Surrogate-model predictions

estimated r2SCAN gives migration of interstitial Sb in LaAlO3 (space group R-3c) (rhombohedral, charge -1) a kinetic barrier to long-range diffusion of 0.9 eV.
ML-predicted HSE06 predicts that interstitial F carrying total charge +1 in Si2N2O (space group Cmc21) (orthorhombic) has a migration barrier of 1.68 eV.